* CrTiRh2 (No. 119): ML-r2SCAN C_abs/V of a small sphere in water (700–1350 nm) 3.34 μm²/μm³
* NiMg12Sn3 (No. 123): ML-r2SCAN C_abs/V of a small sphere in water (700–1350 nm) 3.21 μm²/μm³
* RuPd6Ag (No. 123): ML-r2SCAN C_abs/V of a small sphere in water (700–1350 nm) 2.69 μm²/μm³
* CaYPt2In4 (No. 38): ML-r2SCAN C_abs/V of a small sphere in water (700–1350 nm) 6.05 μm²/μm³
* ScSr2P (Cmcm): ML-r2SCAN C_abs/V of a small sphere in water (700–1350 nm) 11.3 μm²/μm³
* Y10NiSi5 (No. 42): ML-r2SCAN C_abs/V of a small sphere in water (700–1350 nm) 5.97 μm²/μm³
* Ti4Mn2Zn6Co3 (P312): ML-r2SCAN C_abs/V of a small sphere in water (700–1350 nm) 4.18 μm²/μm³
* Sc3TiZn2 (No. 216): ML-r2SCAN C_abs/V of a small sphere in water (700–1350 nm) 6.18 μm²/μm³
* Nd2AsO2 (No. 18): ML-r2SCAN C_abs/V of a small sphere in water (700–1350 nm) 10.8 μm²/μm³
* Sr2Au3ZnSn4 (No. 115): ML-r2SCAN C_abs/V of a small sphere in water (700–1350 nm) 7.82 μm²/μm³
* Y6AgGa2 (No. 136): ML-r2SCAN C_abs/V of a small sphere in water (700–1350 nm) 5.40 μm²/μm³
* HfCoPdRh (No. 216): ML-r2SCAN C_abs/V of a small sphere in water (700–1350 nm) 4.82 μm²/μm³
* Ba3Cu2Yb4 (No. 187): ML-r2SCAN C_abs/V of a small sphere in water (700–1350 nm) 6.51 μm²/μm³
* YZrTe (No. 109): ML-r2SCAN+rVV10 C_abs/V of a small sphere in water (700–1350 nm) 6.53 μm²/μm³
* TaNb6Ir (C2): ML-r2SCAN C_abs/V of a small sphere in water (700–1350 nm) 3.18 μm²/μm³
* SrZn2Ag (No. 62): ML-r2SCAN C_abs/V of a small sphere in water (700–1350 nm) 4.83 μm²/μm³
* Sr3Ga2Si3 (Cmcm): ML-r2SCAN C_abs/V of a small sphere in water (700–1350 nm) 7.79 μm²/μm³
* In9Ga16Ge8Pt6 (No. 164): ML-r2SCAN C_abs/V of a small sphere in water (700–1350 nm) 3.29 μm²/μm³
* RuVCo4 (F-43m): ML-r2SCAN C_abs/V of a small sphere in water (700–1350 nm) 3.13 μm²/μm³
* LaNi3AuGa (No. 10): ML-r2SCAN C_abs/V of a small sphere in water (700–1350 nm) 4.72 μm²/μm³
* Ti4IrPt3 (Pmmm): ML-r2SCAN C_abs/V of a small sphere in water (700–1350 nm) 4.74 μm²/μm³
* Ba2Pd3CuSc4 (No. 115): ML-r2SCAN C_abs/V of a small sphere in water (700–1350 nm) 6.61 μm²/μm³
* BaLaTe10 (No. 47): ML-r2SCAN C_abs/V of a small sphere in water (700–1350 nm) 4.12 μm²/μm³
* Mo4AlV (P4/mmm): ML-r2SCAN C_abs/V of a small sphere in water (700–1350 nm) 3.30 μm²/μm³
* Ga3Cu11 (No. 71): ML-r2SCAN C_abs/V of a small sphere in water (700–1350 nm) 1.77 μm²/μm³
* PdGaGe (C2/m): ML-r2SCAN C_abs/V of a small sphere in water (700–1350 nm) 4.28 μm²/μm³
* TiPd9Sn2 (No. 123): ML-r2SCAN C_abs/V of a small sphere in water (700–1350 nm) 2.65 μm²/μm³
* La8AlAu2 (No. 12): ML-r2SCAN C_abs/V of a small sphere in water (700–1350 nm) 3.80 μm²/μm³
* Pd3Ni7 (No. 12): ML-r2SCAN C_abs/V of a small sphere in water (700–1350 nm) 3.11 μm²/μm³
* Rh2Pd3GaAs4 (P-4m2): ML-r2SCAN C_abs/V of a small sphere in water (700–1350 nm) 5.40 μm²/μm³
* NbAs (No. 131): ML-r2SCAN C_abs/V of a small sphere in water (700–1350 nm) 4.43 μm²/μm³
* La2RhAuMo (No. 123): ML-r2SCAN C_abs/V of a small sphere in water (700–1350 nm) 4.99 μm²/μm³